crystal & symmetry & system & functional & remark & result \\
\hline
I41/amd Sn(100) on Pnma Sn2S3(001) & - & - & ML-r2SCAN+rVV10 with HSE06 band edges & this method failed a lab check & Schottky barrier Φ$_n$ 0.33 eV \\
(101)-oriented orthorhombic CuRhSe$_4$Sn surface & Imma, No. 74 & from the bulk band edges & ML-HSE06 & - & ionization potential 5.47 eV \\
orthorhombic Cu$_5$Li$_3$PtSn$_3$ & Pmm2, No. 25 & - & ML-r2SCAN, quasi-harmonic to first order & - & average linear CTE at 300 K (r2SCAN) 20.4 ppm/K \\
amorphous La70Pb30 oxide & - & - & ML-r2SCAN with HSE06's shift & a learned potential made the glass; this method failed a lab check & predicted E$_{Tauc}$ 2.94 eV \\
C18H10N2O & P-1 & - & ML-r2SCAN, quasi-harmonic to first order & - & average linear CTE at 300 K (r2SCAN) 19.0 ppm/K \\
(0001)-oriented rhombohedral Cd$_2$FP surface & R$\bar{3}$m, No. 166 & - & ML-r2SCAN+rVV10 & - & work function Φ 4.93 eV \\
amorphous SiBiTiON (27.9 at.% Si, 6.6 at.% Bi, 2.2 at.% Ti, 49.3 at.% O and 13.9 at.% N) & - & - & ML-r2SCAN+rVV10 & a learned potential made the glass & mass density 3.67 g/cm^3 \\
IrP$_3$(110) on top of SrS(100) & - & - & ML-r2SCAN+rVV10 with HSE06 band edges & - & band offset VBM(film) − VBM(substrate) 2.56 eV \\
tetragonal PdSe$_3$Si & P4/m, No. 83 & - & ML-r2SCAN & - & predicted VBM–CBM gap 1.23 eV \\
amorphous Si-Ge-Ti-O (cation ratio Si:Ge:Ti = 68:16:16) & - & - & ML-r2SCAN with HSE06's shift & a learned potential made the glass; this method failed a lab check & predicted E$_{Tauc}$ 5.04 eV \\
orthorhombic Cl$_5$Rb$_2$Zr & Pnma, No. 62 & - & ML-r2SCAN+rVV10 & - & shear modulus 10.5 GPa \\
tetragonal As$_2$CoFeO$_7$ & I$\bar{4}$m2, No. 119 & - & ML-r2SCAN+U & - & average electron effective mass 0.72 m_e \\
Ba5Si3 & I4/mcm & (101) surface & ML-r2SCAN & - & surface energy per unit area 0.50 J m-2 \\
Sc on AlP(001) & - & - & ML-r2SCAN & - & interface energy per unit area -1.75 J m-2 \\
amorphous Zr-Co (22 at.% Co, balance Zr) & - & - & ML-r2SCAN & a learned potential made the glass & formation energy -0.01 eV/atom \\
P41212 SiO2(001) on Pnma CaH2(001) & - & - & ML-r2SCAN+rVV10 & this method failed a lab check & W$_{sep}$ 2.21 J m-2 \\
monoclinic AsO$_6$RbU & C2/c, No. 15 & - & ML-r2SCAN & - & shear modulus 16.4 GPa \\
Ce2SbO2 & I4/mmm & - & ML-r2SCAN & - & bulk modulus B$_0$ 72 GPa \\
amorphous hafnium germanium strontium oxide (Hf$_{0.57}$Ge$_{0.33}$Sr$_{0.1}$O$_{1.9}$) & - & - & ML-r2SCAN+rVV10 & a learned potential made the glass & mass density 7.15 g/cm^3 \\
InAs/In$_{0.25}$Al$_{0.75}$As$_{0.25}$Sb$_{0.75}$ heterojunction (substrate: GaSb(110)) & - & - & ML-HSE06 + SOC & this method failed a lab check & band offset VBM(first layer) − VBM(second layer) -0.23 eV \\
amorphous Mg$_{0.6}$Nb$_{0.4}$O$_{1.16}$N$_{0.29}$–1L-WS$_2$ interface & - & - & ML-r2SCAN with hybrid band edges & a learned potential made the glass; this method failed a lab check & conduction band offset (CBO, the insulator minus the semiconductor) 1.38 eV \\
Co(0001) contact to 1L-PdSe$_2$ & - & - & ML-r2SCAN+rVV10 with HSE06 band edges & this method failed a lab check & Schottky barrier Φ$_n$ 1.05 eV \\
amorphous As13Se62Nb25 & - & - & ML-r2SCAN+rVV10 & a learned potential made the glass & formation energy -0.52 eV/atom \\
Pt(100) contact to 1L-HfSe$_2$ & - & - & ML-r2SCAN+rVV10 with HSE06 band edges & this method failed a lab check & Schottky barrier Φ$_n$ 0.49 eV \\